Note: every value here is a machine-learned estimate of the named method's result; none was calculated or measured. Some random noise has been added.

The value we adopt for the ML-predicted DFT (r2SCAN) segregation energy of the Sc/Ge (110) heterointerface hosting a single silicon atom replacing Ge (remark: an idealized interface) is 0.2 eV.
The ML-predicted DFT (r2SCAN) number for the dopant segregation energy of an extra hydrogen atom between lattice sites at the interface of HfH2 (relaxed from COD 2310961) on Si (111) (remark: an idealized interface) is about -1.3 eV.
Question: For an extra copper atom between lattice sites at an interface site in the TaCr2/Si (111) stack (remark: an idealized interface), what is the segregation energy (minimum dopant energy over interface sites minus its energy within the semiconductor) in ML-predicted DFT (r2SCAN)? Answer: about -1.8 eV.
The segregation energy per atom (most stable interface position minus a position inside the semiconductor) that ML-predicted DFT (r2SCAN) assigns to magnesium at a site normally held by Si at the interface that SiGe (001) forms with YGe (remark: an idealized interface) is -1.2 eV.
Method: ML-predicted DFT (r2SCAN); property: interface segregation energy (lowest-energy interface site minus semiconductor bulk site); structure: the Cr_i defect at the ScGe/Si (001) interface (remark: an idealized interface); value: about -1.9 eV.
According to ML-predicted DFT (r2SCAN), the interface segregation energy (lowest-energy interface site minus semiconductor bulk site) for a substitutional nitrogen atom at the interface of SiGe (001) with an overlayer of WSi2 (remark: an idealized interface) equals -1.3 eV.
The ML-predicted DFT (r2SCAN) prediction for the interfacial segregation energy of a substitutional gallium atom in the interfacial region of ScNi2Ga (relaxed from COD 1523490)/Si (111) (remark: an idealized interface) is -0.9 eV.
Modelling the Bi_Si substitutional defect at the interface that Si (001) forms with ScSb (relaxed from COD 1527139) (remark: an idealized interface) with ML-predicted DFT (r2SCAN), one finds that the segregation energy per dopant atom is about -1.5 eV.
For one platinum atom in an interstitial position at the Ru2Si/Ge (110) interface (remark: an idealized interface), ML-predicted DFT (r2SCAN) gives the segregation energy (dopant energy at the best interface site minus that inside the semiconductor) as -2.1 eV.
The table lists the ML-predicted DFT (r2SCAN) best-site segregation energy (interface minus semiconductor interior) for silver at an interstitial site at the plane of contact between NbC and Si (001) (remark: an idealized interface) as -1.6 eV.
For the energy of segregation (dopant at the optimal interface site minus dopant in the semiconductor) of the bismuth-on-Si substitution placed at the CoSi2-on-SiGe (001) interface (remark: an idealized interface), ML-predicted DFT (r2SCAN) yields about -1.6 eV.
The ML-predicted DFT (r2SCAN) value of the segregation energy (negative when the best interface site is more stable than a site inside the semiconductor) for phosphorus substituting for Ge at the interface of Ge (001) with an overlayer of VB (remark: an idealized interface) is -1.62 eV.
System: boron at a site normally held by Si at the boundary between Si (111) and a film of TiCr2 (remark: an idealized interface); functional: ML-predicted DFT (r2SCAN); interfacial segregation energy: about -0.6 eV.
Checked the ML-predicted DFT (r2SCAN) solute segregation energy (energy with the dopant at its preferred interface site less that with it in the semiconductor) for a single phosphorus atom replacing Si located at the Si (111)/AgZn boundary (remark: an idealized interface) and got about -1.5 eV.
As for one hydrogen atom in an interstitial position at the plane of contact between LaSn3 (relaxed from COD 5910073) and Si (110) (remark: an idealized interface), the bulk-to-interface segregation energy with ML-predicted DFT (r2SCAN) comes out at -1.4 eV.
As for an extra zinc atom between lattice sites located at the Si (110)/Pd (fcc) boundary (remark: an idealized interface), the segregation energy (best interface site versus semiconductor bulk, negative values favour pile-up) with ML-predicted DFT (r2SCAN) comes out at -1.8 eV.
The segregation energy per dopant atom for one phosphorus atom in place of a host Si atom where LaGe (relaxed from COD 7222537) meets Si (111) (remark: an idealized interface), according to ML-predicted DFT (r2SCAN), is about -2.1 eV.
The table lists the ML-predicted DFT (r2SCAN) interfacial segregation energy (energy at the preferred interface site, taking the semiconductor interior as zero) for substitutional beryllium on the Ge site at the plane of contact between AlLaO3 and Ge (001) (remark: an idealized interface; a learned potential made the glass) as about -2.5 eV.
